Estimates, from a fitted model

For each compound: ML-estimated phononic thermal conductivity [W/(m K)]; ML-estimated shear modulus μ [GPa]
Cu₀.₀₀₉₆Ag₀.₀₀₀₄Bi₂S₃ | 1.0 19.8
Gd₂Mg₃Rh₂ | 2.6 25.2
Fe₄RhPB₂ | 7.5 88
VFe₂Sb | 6.2 55
Al₂TiSb₆Os₂ | 2.7 65
MgCu₄Se₇ | 2.4 19.5
Ge₂FeTe | 3.0 36.2
Cu₂Hg₀.₉₄Mg₀.₀₆SnTe₄ | 1.1 18.4
Mg₂P₂Yb | 4.7 44.7
Nd₀.₈₅Ru₀.₀₂Sb₁₂Fe₃.₉₈ | 1.2 57
ReTeSe | 10 45.1
CsCd₄Ga₅Se₁₂ | 1.6 16.6
MgSrBi | 2.1 24.3
Tb₂Zn₃Si₅ (#72) | 4.4 54
OsGa₂S (#204) | 3.9 63
Cd3S4 | 1.8 18.5
Ge₂SeO | 2.2 17.6
CuIn₀.₄₈Al₀.₅₂Te₂ (#122) | 4.3 22.1
Sr₁.₈Ca₀.₂Mn₃O₈ | 6.0 63
ZrTiAs | 14 74
Ba₅In₂Sb₆ | 0.72 19.1
CoGe6Pd | 2.4 48.8
In₅SnS₄ | 1.3 21.9
Yb₂As₃Co₃Se₅ | 3.8 39.8